Estimated by a model fitted to DFT

{"formula": "θ-Al2O3", "sg": "C2/m", "case": "Ca on Al's site next to In on Al's site", "xc": "estimated HSE06", "remark": "shallow levels aren't counted", "+1/0 level, VBM-referenced [eV]": 0.44}
{"formula": "baddeleyite-type HfO2", "case": "substitutional Cd on the Hf site next to Zr occupying one Hf site", "xc": "estimated HSE06", "remark": "shallow levels aren't counted", "transition level above valence band (0/-1) [eV]": 1.1}